Estimated by a model fitted to DFT

monoclinic ZrO2, I on O's site next to a vacancy of Zr | ML-predicted HSE06 (remark: shallow levels aren't counted) | ε(-1/-3) referenced to the valence band edge 2.44 eV
monoclinic HfO2 (P21/c), one La atom in place of a host Hf atom and the K interstitial on neighbouring sites | ML-HSE06 (remark: shallow levels aren't counted) | thermodynamic charge transition level (0/-2) from the valence band 5.66 eV
rhombohedral LaAlO3 (R-3c), one H atom in an interstitial position immediately neighbouring the Se_O substitutional defect | estimated HSE06 (remark: shallow levels aren't counted) | +3/+1 level relative to the VBM 1.2 eV
rock-salt MgO, N_O-Cl_i complex | ML-HSE06 (remark: shallow levels aren't counted) | 0/-1 ionization level above the VBM 4.4 eV